Task: estimate the ML-r2SCAN + spin-orbit coupling result for ZnSbGaSe2S2 [C2].
Answer: valence-band spin-splitting coefficient α 0.2562 eV Å

Task: estimate the ML-r²SCAN result for Ir3Te8 [R-3].
Answer: largest phonon band gap 0 cm^-1

Task: estimate the ML-r²SCAN result for Nb6Fe2Si6Pd9 [Cmcm].
Answer: width of the hyperbolic frequency range 0.000 eV

Task: estimate the ML-r²SCAN result for Sr2PtTiO6 [I4/m].
Answer: frequency of the highest phonon mode 813 cm^-1

Task: estimate the ML-r²SCAN result for Mo3Sn4Ni6 [R-3m].
Answer: DOS at E_F 0.72 per eV per atom

Q: What does ML-r2SCAN+U give for SnMnSc2O6 [P21/c]?
A: The phonon free energy F_ph(200 K) is 55.5 meV atom⁻¹.

Task: estimate the ML-r²SCAN result for AlF3 [Cmcm].
Answer: ω_LO,max 821 cm^-1

Task: estimate the ML-r2SCAN+rVV10 result for Tl2LaNpSe4 [P2/m].
Answer: spin-orbit-corrected formation energy per atom -1.46 eV per atom